fluorine in rhodium at 800 K | ML-r2SCAN | free energy of solute segregation to grain boundaries: -1.35 eV
Pm-3m CuAu3(111) on P63/mmc Mo2GaC(10-10) | ML-r²SCAN+rVV10 (remark: this method failed a lab check) | work of separation: 2.19 J/m^2
AuOF (R-3), substitutional Cl on the O site | ML-HSE06 (remark: further charges may be stable) | trap level E_t − E_v (+1/0): 2.15 eV
Im-3m Nb(110) on Fd-3m ZnRh2O4(100) | ML-r²SCAN+rVV10 with HSE06 band edges (remark: this method failed a lab check) | Schottky barrier to the conduction band: 1.35 eV
amorphous SiO2/HfO2 with an oxide layer of 75% Be and 25% Yb | ML-r2SCAN (remark: a learned potential made the glass; this method failed a lab check; the HfO2 is largely crystalline) | threshold voltage shift: -0.011 V
amorphous Y35Ti31Hf21Al13 oxide | ML-r²SCAN+rVV10 (remark: a learned potential made the glass) | modulus of elasticity: 128 GPa
NdFe2Zn (Pmma) | ML-r2SCAN | bulk modulus B_0: 81 GPa
PaCu3Ge2Se5S (C2/c), (100) surface | an ML model of the study of adsorption in HSE06+D4 (starting from r²SCAN's structures) | sulfur adsorption energy E_ads at the HSE06-D4 level: 0.48 eV
amorphous titanium-molybdenum-silicon-hydrogen (27 at.% Ti, 25 at.% Mo, 22 at.% Si and 26 at.% H, ρ = 2.176 g/cm³) | ML-r²SCAN+rVV10 (remark: a learned potential made the glass) | formation energy per atom: -0.20 eV per atom
AlGa3P4 (F-43m), Al diffusing interstitially, ion charge: 3, path: the easiest | ML-r²SCAN on a learned potential's paths | migration barrier E_m: 1.29 eV
orthorhombic Ag2BaSnSe4 (001)/tetragonal Zr3GeO8 (101) heterointerface | ML-r²SCAN+rVV10 with HSE06 band edges | valence band lineup (Ag2BaSnSe4 measured from Zr3GeO8): 3.42 eV
W2MoCoB3 (Cmcm), (001) surface | ML-r2SCAN | specific surface energy: 3.60 J/m^2
Se3P9Si (Pmn21) | ML-r2SCAN | average linear thermal expansion coefficient at 300 K: 13.3 ×10⁻⁶ K⁻¹
Mg2CuAu3 (P42/mmc) | ML-r2SCAN | ΔE_f: -0.41 eV per atom
Rb2WBr2Cl4 (I4/mmm) | ML-r²SCAN+U+rVV10 | predicted band gap E_g: 1.67 eV
film of Au2Pb on CdZnTe2 (110) | ML-r2SCAN | interfacial energy σ: 0.33 J/m^2
Hf5Ti35Sb16Pt8 (Pm) | ML-r2SCAN | bulk modulus B_0: 135 GPa
ScZrRh (Pnma) | ML-r2SCAN | ω_p: 2.52 eV
AgBiU2O8 (C2/m), Ag migration by the interstitial mechanism, charge: 1, path: the easiest | ML-r²SCAN on a learned potential's paths | migration barrier E_m: 0.64 eV
F-43m AlP(110) on P63/mmc WS2(0001) | ML-r²SCAN+rVV10 with HSE06 band edges | valence band lineup (AlP measured from WS2): -0.85 eV
Sn3N4 (P63/m), N self-interstitial | ML-HSE06 (remark: further charges may be stable) | trap level E_t − E_v (+1/0): 1.49 eV
Rh (001)/B2O3 (01−11) | ML-r²SCAN+rVV10 with HSE06 band edges | Schottky barrier to the conduction band: 3.62 eV
Nb2Mn3Rh (P63/mmc) | ML-r2SCAN | bulk modulus B_0: 143 GPa
Pb (111)/NaF (110) | ML-r²SCAN+rVV10 (remark: this method failed a lab check) | work of separation: 0.34 J/m^2